Surrogate-model predictions

Calculations on CuPd(110) bonded to Sc-terminated ScB2(11−21) with surrogate r²SCAN+rVV10 (remark: this method has passed no lab check, and failed one on pairs that react) yield a W_sep of 2.93 J/m².
With surrogate r²SCAN+rVV10, we obtain for cubic LaRh2(100) on tetragonal ZrO2(100) (remark: this method failed a lab check: work of separation) a W_sep of 1.91 J/m².
Calculations on Immm Ti3B4(001) on P3221 SiO2(10-10) with surrogate r²SCAN+rVV10 (remark: this method failed a lab check: work of separation) yield a W_sep of 3.37 J/m².
With surrogate r²SCAN+rVV10, we obtain for cubic Cu3Au(100) on monoclinic Cu6Sn5(001) a W_sep of 2.63 J/m².
With surrogate r²SCAN+rVV10, we obtain for rhombohedral Sb(0001) on tetragonal Ta2Ni(101) a W_sep of 2.8 J/m².
With surrogate r²SCAN+rVV10, we obtain for hexagonal MnBi(10-10) on orthorhombic LaLuO3(100) (remark: this method failed a lab check: work of separation) a W_sep of 1.22 J/m².
With surrogate r²SCAN+rVV10, we obtain for cubic Ta(110) on rhombohedral AlF3(11-20) (remark: this method failed a lab check: work of separation) a W_sep of 0.79 J/m².
With surrogate r²SCAN+rVV10, we obtain for TiSi2(010) (Cmcm) on cubic HfRu(110) a W_sep of 3.99 J/m².
Calculations on Pt(111) on Y2Si2O7(111) (thortveitite structure) with surrogate r²SCAN+rVV10 (remark: this method failed a lab check: a work of adhesion's change between two substrates) yield a W_sep of 0.95 J/m².
With surrogate r²SCAN+rVV10, we obtain for R-3c LaCuO3(11-20) on P63/mmc LiO(11-20) (remark: this method failed a lab check: work of separation) a W_sep of 1.9 J/m².
Calculations on Fd-3m Ca2Ta2O7(110) on Pm-3m LaAlO3(110) with surrogate r²SCAN+rVV10 yield a W_sep of 1.12 J/m².
Calculations on hexagonal PtSb(10-10) on orthorhombic Cr3C2(001) with surrogate r²SCAN+rVV10 yield a W_sep of 2.46 J/m².